Learned estimates of DFT results for materials that may not exist (not first-principles results).

Crystal & Method & Interfacial energy σ [J/m²] \\
\hline
Ta/ZnS(110) Schottky contact & ML-DFT-r2SCAN & 0.1 \\
ZrNi/Ga$_2$AsSb(110) Schottky contact & ML-DFT-r2SCAN & 0.0 \\
Ti$_3$SiC$_2$/BAs(001) Schottky contact & ML-DFT-r2SCAN & -0.5 \\
BeAu/Si(001) Schottky contact & ML-DFT-r2SCAN & 0.9 \\
YS/AlGaN$_2$(0001) Schottky contact & ML-DFT-r2SCAN & 0.5 \\
Ni$_2$In$_3$/AlGaAs$_2$(110) Schottky contact & ML-DFT-r2SCAN & 1.0 \\
VB$_2$/α-Ga$_2$O$_3$(0001) Schottky contact & ML-DFT-r2SCAN & 0.3 \\
LuSi/β-Ga$_2$O$_3$(100) Schottky contact & ML-DFT-r2SCAN & -4.5 \\
Au$_3$In/ZnO(10$\bar{1}$0) Schottky contact & ML-DFT-r2SCAN & 0.5 \\
Sc$_5$Sn$_3$/GaP(001) Schottky contact & ML-DFT-r2SCAN & -0.6 \\
PtGe$_2$/c-BN(110) Schottky contact & ML-DFT-r2SCAN & 3.7 \\
RhSn/GaN(10$\bar{1}$0) Schottky contact & ML-DFT-r2SCAN & 1.7 \\